PbF2(110) [Fm-3m] contacted by ZrB2(10-11) [P6/mmm]; ML-r2SCAN+rVV10 with HSE06 band edges (remark: this method failed a lab check); φ_Bn 1.74 eV
Pnma Ni2Si(101) on P42/mnm SnO2(100); ML-r2SCAN+rVV10 with HSE06 band edges (remark: this method failed a lab check); φ_Bn -0.28 eV
Bi2Se3(0001) [R-3m] contacted by VIr3(100) [Pm-3m]; ML-r2SCAN+rVV10 with HSE06 band edges (remark: this method failed a lab check); φ_Bn -0.62 eV
ZnS(110) [F-43m] contacted by ZrRh3(110) [Pm-3m]; ML-r2SCAN+rVV10 with HSE06 band edges (remark: this method failed a lab check); φ_Bn 1.47 eV
LaP(100) [Fm-3m] contacted by LiPd(10-11) [P-6m2]; ML-r2SCAN+rVV10 with HSE06 band edges (remark: this method failed a lab check); φ_Bn -0.46 eV
BeTe(110) [F-43m] contacted by TaIr3(110) [Pm-3m]; ML-r2SCAN+rVV10 with HSE06 band edges (remark: this method failed a lab check); φ_Bn 1.51 eV
ScNiBi(110) [F-43m] contacted by HfH2(101) [I4/mmm]; ML-r2SCAN+rVV10 with HSE06 band edges (remark: this method failed a lab check); φ_Bn 0.17 eV
La2O3(110) [Ia-3] contacted by LaCu2(0001) [P6/mmm]; ML-r2SCAN+rVV10 with HSE06 band edges (remark: this method failed a lab check); φ_Bn 1.17 eV
BiOBr(001) [P4/nmm] contacted by YSi2(001) [I41/amd]; ML-r2SCAN+rVV10 with HSE06 band edges (remark: this method failed a lab check); φ_Bn -0.39 eV
Pm-3m PdCu3(100) on R3m MoS2(0001); ML-r2SCAN+rVV10 with HSE06 band edges (remark: this method failed a lab check); φ_Bn 0.56 eV
As2Se3(010) [P21/c] contacted by Na(110) [Im-3m]; ML-r2SCAN+rVV10 with HSE06 band edges (remark: this method failed a lab check); φ_Bn 0.79 eV
MoS2(0001) [R3m] contacted by SrTl(100) [Pm-3m]; ML-r2SCAN+rVV10 with HSE06 band edges (remark: this method failed a lab check); φ_Bn 0.40 eV
I4/mmm MoSi2(001) on P42/mnm TiO2(110); ML-r2SCAN+rVV10 with HSE06 band edges (remark: this method failed a lab check); φ_Bn 0.44 eV
C(111) [Fd-3m] contacted by NdCd(110) [Pm-3m], fit 3; ML-r2SCAN+rVV10 with HSE06 band edges (remark: this method failed a lab check; 4f levels left out); φ_Bn 4.22 eV
I41/amd Sn(100) on Fd-3m MgAl2O4(100), fit 2; ML-r2SCAN+rVV10 with HSE06 band edges (remark: this method failed a lab check); φ_Bn 3.00 eV
BaCu2S2(001) [Pnma] contacted by Cu(111) [Fm-3m], fit 2; ML-r2SCAN+rVV10 with HSE06 band edges (remark: this method failed a lab check); φ_Bn 1.37 eV
ZrO2(11-1) [P21/c] contacted by Sn(100) [I41/amd]; ML-r2SCAN+rVV10 with HSE06 band edges (remark: this method failed a lab check); φ_Bn 1.33 eV
ZrO2(111) [Fm-3m] contacted by CuAu3(100) [Pm-3m]; ML-r2SCAN+rVV10 with HSE06 band edges (remark: this method failed a lab check); φ_Bn 1.37 eV
P63/mmc La(0001) on C2/c ZnSiO3(100); ML-r2SCAN+rVV10 with HSE06 band edges (remark: this method failed a lab check); φ_Bn 0.71 eV
Te(10-10) [P3121] contacted by Nb6C5(021) [C2/m]; ML-r2SCAN+rVV10 with HSE06 band edges (remark: this method failed a lab check); φ_Bn 0.32 eV
PdS2(001) [Pbca] contacted by PtSn2(110) [Fm-3m]; ML-r2SCAN+rVV10 with HSE06 band edges (remark: this method failed a lab check); φ_Bn 0.31 eV
CaCl2(100) [Pnnm] contacted by TiSi2(001) [Cmcm], fit 4; ML-r2SCAN+rVV10 with HSE06 band edges (remark: this method failed a lab check); φ_Bn 2.90 eV
Sr4P2O(001) [I4/mmm] contacted by Mg(10-10) [P63/mmc]; ML-r2SCAN+rVV10 with HSE06 band edges (remark: this method failed a lab check); φ_Bn 0.26 eV
CuSiS2(001) [Pnma] contacted by W(100) [Im-3m]; ML-r2SCAN+rVV10 with HSE06 band edges (remark: this method failed a lab check); φ_Bn 1.28 eV